Ba2MnZn2As2O2 (P-42m) by ML-r²SCAN → formation enthalpy -1.58 eV/atom
O4STi (#14), neutral titanium vacancy defect, Ti-rich by ML-r²SCAN → ΔE_f 11.29 eV
ZrO2 with an Al3Au metal gate by ML-r²SCAN (remark: a learned potential made the glass; this method failed a lab check) → effective work function of the metal on the dielectric 3.62 eV
AsO3Tl (#148) by ML-r²SCAN → static ε_r 13.6
Ba8Si5V2 (#217) by ML-r²SCAN → formation enthalpy -0.31 eV/atom
a-SiYOxNy (Si:Y = 84:16, O:N = 94:6) by ML-r²SCAN with HSE06's shift (remark: a learned potential made the glass; this method failed a lab check) → estimated optical band gap E_g from the Tauc plot 6.11 eV
AcFe6Si4Sn4 (P63/mmc), (10-10) surface by ML-r²SCAN → surface energy γ 1.05 J m⁻²
Bi2Se5Sr2 (#5) by ML-r²SCAN+rVV10 (remark: without LO-TO splitting) → top zone-centre optical mode 179 cm-1
CuGa15O48Si16 (#157) by ML-r²SCAN → static ε_r 8.5
BiSn6Te8Tl (#7) by ML-r²SCAN+rVV10 → effective mass of electrons 0.221 m₀
YMg3Si (Pm-3m), (211) surface by ML-r²SCAN+rVV10 → workfunction 3.56 eV
Ag16Ge7Hg8IrO32 (#1), (0 1 -1) slab by ML-r²SCAN → surface energy γ 0.51 J m⁻²
AgBa2CuSb2 (#187) by ML-r²SCAN+rVV10 → hole eff. mass 0.195 m₀
a-B21Ge69N5Zr5 by ML-r²SCAN (remark: a learned potential made the glass) → density (d) 5.22 g/cm³
a-Ga0.8Zn0.2O1.4 by ML-r²SCAN+rVV10 (remark: a learned potential made the glass) → energy of formation ΔE_f -1.93 eV/atom
Hf12Mg6In17Co6Pt24 (P-3m1) by ML-r²SCAN → plasma frequency 2.47 eV
1L SnO contacted by Au(110) by ML-r²SCAN+rVV10 with HSE06 band edges (remark: this method failed a lab check) → n-type barrier height 1.60 eV
CdMg2Te3 (#36), (3 1 0) slab by ML-r²SCAN+rVV10 → ionisation energy 5.98 eV
C2N2NiO2 (#12) by ML-r²SCAN+rVV10 → bulk modulus K 67 GPa
AlCo3Ge3S13Tl (#51) by ML-HSE06 → estimated band gap E_g 0.11 eV
RhPtBi4 (P21/c), (12-1) surface by ML-r²SCAN → workfunction 4.27 eV
CuZnZr4 (#123) by ML-r²SCAN → plasma frequency 3.41 eV
titanium(IV) sulfide (#166) by ML-r²SCAN → resistivity ρ at 300 K 88 μΩ-cm
a-Ge49S26Sb17Se8 by ML-r²SCAN+D3 (remark: a learned potential made the glass) → per-atom formation energy -0.06 eV/atom